ML estimates for materials that may not exist (not first-principles results).

ML-r2SCAN meta-GGA run on Cd1 Li2 O4 Ti1 (I-42m) finished: effective mass of electrons = 0.57 m_e
ML-r2SCAN meta-GGA run on Ca2 Lu2 O5 (P21/c) finished: effective mass of electrons = 0.54 m_e
ML-r2SCAN+U run on Ba12Mn6O23 (P1) finished: effective mass of electrons = 16.2 m_e
ML-r2SCAN+rVV10 run on B2 Br3 Cl6 P1 (I4/m) finished: effective mass of electrons = 3.8 m_e